This document contains no calculations or measurements, only machine-learned estimates of what each named method would give. Some random noise has been added.

For the pairwise binding energy for the first-neighbour pair formed by the N_Ge substitutional defect and a single La atom replacing Si in SiGe, ordered as zinc blende (the real alloy is random) (remark: all defects neutral), the ML-estimated HSE06 value is 3.7 eV.
At the ML-estimated HSE06 level, the sequential binding energy (energy with which the preformed neutral cluster holds one further neutral interstitial) for the complex formed when N at an interstitial site joins a dopant-vacancy complex of composition Sn2V in germanium is about 2.8 eV.
Note on the Li_i defect adjacent to the Ta interstitial in Si (Fd-3m): binding energy (separated minus paired, all defects neutral) with ML-estimated HSE06 is about 0.6 eV.
ML-estimated HSE06 defect-defect binding energy for Cl at a site normally held by Si and an extra H atom between lattice sites on neighbouring sites in Si (remark: all defects neutral): 2.15 eV.
Here the trap binding energy (last interstitial only, all species neutral, positive if trapped) for a single As2V defect in silicon after capturing the Ti interstitial is given by ML-estimated HSE06 as 2.6 eV.
Q: What is the ML-estimated HSE06 binding energy (separated minus paired, all defects neutral) for Fe at a site normally held by Ge as a nearest neighbour of Ta on the Ge sublattice in SiGe? A: about 1.4 eV.
Modelling the complex formed when the O interstitial joins the Zn3V complex in silicon with ML-estimated HSE06, one finds that the sequential binding energy (energy with which the preformed neutral cluster holds one further neutral interstitial) is 2.6 eV.
What does ML-estimated HSE06 give for the neutral-state binding energy of a pair of adjacent defects in SiGe comprising substitutional Ni on the Si site and Nb on the Ge sublattice? 1.9 eV.
Checked the ML-estimated HSE06 defect-pair binding energy (all species neutral, positive for attraction) for one Zr atom in place of a host Si atom with a substitutional Bi atom as its nearest neighbour in Si (Fd-3m) and got about 1.61 eV.
The short answer is that the ML-estimated HSE06 pairwise binding energy for germanium containing substitutional Bi on the Ge site and Al substituting for Ge as nearest neighbours (remark: all defects neutral) is 1.3 eV.
ML-estimated HSE06 | the first-neighbour pair formed by Ge occupying one Si site and the S-on-Si substitution in silicon (remark: all defects neutral) | defect-pair binding energy | about 0.4 eV
The ML-estimated HSE06 prediction for the incremental interstitial binding energy of the Se3V complex in Si (Fd-3m) after capturing a single Fe interstitial (remark: all defects neutral) is 1.1 eV.
The ML-estimated HSE06 prediction for the neutral binding energy (referenced to the two isolated neutral defects, positive if pairing is favoured) of a pair of adjacent defects in SiGe comprising one Au atom in place of a host Si atom and a single Ca atom replacing Si is about 1.0 eV.
In ML-estimated HSE06, the interstitial binding energy (relative to the existing neutral cluster and a distant neutral interstitial, positive if bound) associated with the Sc_i defect trapped by the B2V complex in Si (Fd-3m) is 4.5 eV.
